## Au2Mg3 (I4/mmm)
ML-DFT (r2SCAN) results
estimated energy gap: 0.00 eV

## NaCl (100)/MgS (100) interface
ML-r²SCAN+rVV10 results
remark: this method failed a lab check
ideal work of separation: 0.38 J/m2

## La2WO7 (P-6m2)
ML-DFT (r2SCAN) results
κ_L (avg., isotopically pure, 300 K, r2SCAN-BTE): 2.69 W/m-K

## Si0.43Mg0.37Al0.2O1.53 glass
ML-DFT (r2SCAN) results
remark: a learned potential made the glass
formation energy per atom (ΔE_f): -2.97 eV atom⁻¹

## C2/m Pt3Si(10-1) on Pnma LaYO3(100)
ML-r²SCAN+rVV10 results
remark: this method failed a lab check
ideal work of separation: 1.83 J/m2

## Mg2Er/c-BN (001)
ML-r²SCAN with HSE06 band edges results
remark: this method failed a lab check; 4f levels left out
φ_Bn: 3.18 eV

## MgSO4 (Cmcm), Cl incorporated on the O sublattice (ClO)
ML-r²SCAN with HSE06 band edges results
remark: further charges may be stable
(+/0) defect level above the top of the valence band: 3.79 eV

## RuO2/N-terminated diamond (100)
ML-DFT (r2SCAN) results
areal energy density of the interface: 1.94 J/m2

## amorphous Sb44Ga17Zr6Te33
ML-r²SCAN with HSE06's shift results
remark: a learned potential made the glass; this method failed a lab check
estimated optical band gap E_g from the Tauc plot: 0.49 eV

## Ni3Fr4F10 (021) (Cmce)
ML-DFT (r2SCAN) results
surface energy σ: 0.26 J/m2

## CsCdThPSe2 (Cmc21)
ML-r²SCANh results
ε(0): 12.3

## BaLiAl2S11N (P4/mmm), (100) surface
ML-DFT (r2SCAN) results
IP: 5.65 eV